Machine-learning estimates, not calculations

Q: What does ML-HSE06 give for a complex of a vacant gallium site and an extra, interstitial manganese atom in wurtzite GaN (remark: shallow levels aren't counted)?
A: The -1/-2 thermodynamic level (from VBM) is 2.83 eV.

Task: estimate the estimated HSE06 result for C on Hf's site next to F on O's site in m-HfO2 (remark: shallow levels aren't counted).
Answer: -1/-3 charge-state transition energy above the VBM 4.72 eV

Task: estimate the ML-estimated HSE06 result for the nearest-neighbour pair of Au on the Si sublattice and the Mg-on-Si substitution in silicon.
Answer: binding energy (attraction positive) for Au_Si(0) + Mg_Si(-1) → Au_Si–Mg_Si(-1) 1.98 eV

Task: estimate the ML-predicted HSE06 result for the F_O-S_O pair in rock-salt MgO.
Answer: energy released by the reaction F_O(+1) + S_O(0) + 2 e⁻ → F_O–S_O(-1) 0.19 eV

Q: What does estimated HSE06 give for a complex of Al in place of one Mo atom and a Sr_Mo substitution in molybdenite (MoS2) in P63/mmc (remark: shallow levels aren't counted)?
A: The thermodynamic 0/-1 level above the valence band is 0.13 eV.

Task: estimate the ML-HSE06 result for a complex of a sodium atom occupying a zirconium site and tantalum on the zirconium site in m-ZrO2.
Answer: neutral-state association energy 4.73 eV

Task: estimate the estimated r2SCAN result for the Pt interstitial carrying total charge 0 in BAs (zinc-blende).
Answer: kinetic barrier to long-range diffusion 1.23 eV

Q: What does ML-HSE06 give for Sb on the Zn site paired with a Zn vacancy with charge +1 in ZnS in F-43m (zinc-blende)?
A: The hopping barrier for long-range diffusion is 1.91 eV.

Task: estimate the ML-estimated HSE06 result for a complex of a La_Al substitution and a Na atom at an interstitial site in θ-Al2O3.
Answer: binding energy (positive if they attract) (La_Al(0) + Na_i(+1) → La_Al–Na_i(+1)) 0.23 eV

Task: estimate the ML-r2SCAN result for vacancy-mediated Y diffusion in SiC in P63mc (4H, on C's site, paired with a vacancy of C, charge +1).
Answer: kinetic barrier to long-range diffusion 5.61 eV

Task: estimate the ML-HSE06 result for Fe at an Al site next to a Si atom occupying an Al site in wurtzite AlN.
Answer: binding energy (positive if they attract) (between neutral defects) 2.9 eV

Q: What does ML-predicted HSE06 give for the C_In-Zr_Ga complex in In0.5Ga0.5As, with In and Ga in alternate (001) planes (the real alloy is mostly random) (remark: shallow levels aren't counted)?
A: The distance of the +1/0 level below the conduction band is 0.04 eV.

Task: estimate the estimated HSE06 result for Re on Hf's site next to Si on Hf's site in hafnon, HfSiO4.
Answer: E_B (neutral) 0.21 eV

Q: What does ML-HSE06 give for substitutional Be on the Sc site as a nearest neighbour of F at a site normally held by O in bixbyite Sc2O3 (remark: shallow levels aren't counted)?
A: The (0/-2) level measured from the valence band maximum is 5.54 eV.

Task: estimate the estimated HSE06 result for the first-neighbour pair formed by the Ga monovacancy and C substituting for O in β-Ga2O3.
Answer: binding energy (positive if they attract) (C_O(+4) + v_Ga(0) → C_O–v_Ga(+4)) 7.1 eV

Q: What does estimated HSE06 give for Be on B's site next to La on B's site in h-BN in P63/mmc (remark: shallow levels aren't counted)?
A: The charge transition level (0/-1) below the conduction band minimum is 3 eV.

Task: estimate the ML-estimated HSE06 result for substitutional Ge on the Si sublattice next to interstitial Li in α-quartz SiO2 (remark: shallow levels aren't counted).
Answer: energy of the +1/-1 transition above the valence band top 5.45 eV

Task: estimate the surrogate HSE06 result for the first-neighbour pair formed by one Cu atom in an interstitial position and the Be_W substitutional defect in 2H-WSe2.
Answer: charge-neutral pair binding energy 1.9 eV

Q: What does estimated HSE06 give for a missing W atom beside Ag at a W site in 2H-WS2 in P63/mmc?
A: The pair binding energy for a Fermi level at the valence band's top is 1.84 eV.

Task: estimate the surrogate HSE06 result for Sr in interstitial configuration, q = +2 in zinc-blende GaAs.
Answer: rate-limiting migration barrier 1.5 eV

Task: estimate the estimated HSE06 result for the nearest-neighbour configuration of a single N atom replacing O and Ag at a site normally held by In in bixbyite In2O3 (remark: shallow levels aren't counted).
Answer: energy of the +2/+1 transition above the valence band top 1.24 eV

Q: What does estimated HSE06 give for the 1NN complex of W at a site normally held by Hf with P on the O sublattice in HfZrO4 in Pc (an ordered alloy)?
A: The binding energy, neutral complex from neutral partners is 2.23 eV.

Q: What does surrogate r2SCAN give for the Ag_C-V_C pair in rock-salt TaC?
A: The hopping barrier for long-range diffusion is 4.04 eV.

Q: What does ML-estimated HSE06 give for Al at a site normally held by Ti and the Cl_O substitutional defect side by side in rutile (TiO2)?
A: The binding energy (positive if they attract) (between neutral defects) is 3.43 eV.

Task: estimate the ML-HSE06 result for C in place of one P atom paired with Li at an In site in zinc-blende InP (remark: shallow levels aren't counted).
Answer: ε(-1/-2) above the valence band maximum 0.57 eV

Q: What does surrogate r2SCAN give for Pt_Au bound to a nearest-neighbour Au vacancy in fcc Au?
A: The migration energy is 1.17 eV.

Task: estimate the estimated HSE06 result for an extra, interstitial Be atom beside a Te_O substitution in hexagonal La2O3 (remark: shallow levels aren't counted).
Answer: transition level above valence band (+6/+4) 0.83 eV

Task: estimate the ML-predicted HSE06 result for N on the Te site paired with a Te vacancy in charge state +2 in CdTe in F-43m (zinc-blende).
Answer: rate-limiting migration barrier 1.71 eV

Q: What does ML-HSE06 give for substitutional Sn on the Si sublattice beside Br in place of one N atom in β-Si3N4?
A: The binding energy (Fermi level at the conduction band's bottom) is 0.03 eV.

Q: What does ML-predicted HSE06 give for Sc occupying one Ti site next to the B_Sr substitutional defect in tetragonal SrTiO3?
A: The fixed-charge binding energy (q = -2) is 0.06 eV.

Q: What does estimated HSE06 give for the Re_Si-V_Zr pair in zircon, ZrSiO4?
A: The association energy for Re_Si(+3) + v_Zr(-1) → Re_Si–v_Zr(+2) is 2.01 eV.

Q: What does ML-HSE06 give for a complex of substitutional beryllium on the yttrium sublattice and titanium replacing an yttrium atom in cubic Y2O3?
A: The Fermi-level-dependent binding energy at mid-gap is 0.7 eV.